compound & functional & unrelaxed separation energy per unit area [J m⁻²] \\
\hline
Tl(0001)/GaS monolayer junction & ML-r2SCAN+rVV10 & 0.32 \\
Sb(0001)/phosphorene monolayer junction & ML-r2SCAN+rVV10 & 0.31 \\
Ag(100)/h-BN monolayer junction & ML-r2SCAN+rVV10 & 0.39 \\
monolayer Sb2Te3 on Zr(0001) & ML-r2SCAN+rVV10 & 3.86 \\
VTe$_2$/PtSe$_2$ monolayer junction & ML-r2SCAN+rVV10 & 0.29 \\
monolayer ZrS3 on NbN(100) & ML-r2SCAN+rVV10 & 2.65 \\
monolayer HfS2 on WSi2(110) & ML-r2SCAN+rVV10 & 0.80 \\
TiTe$_2$/Bi$_2$Se$_3$ monolayer junction & ML-r2SCAN+rVV10 & 0.25 \\
Bi(0001)/TiS$_3$ monolayer junction & ML-r2SCAN+rVV10 & 0.35 \\
RhTe$_2$/SnSe monolayer junction & ML-r2SCAN+rVV10 & 0.43 \\
Sn(100)/WSi$_2$N$_4$ monolayer junction & ML-r2SCAN+rVV10 & 0.33 \\
Zn(0001)/HfS$_2$ monolayer junction & ML-r2SCAN+rVV10 & 0.47 \\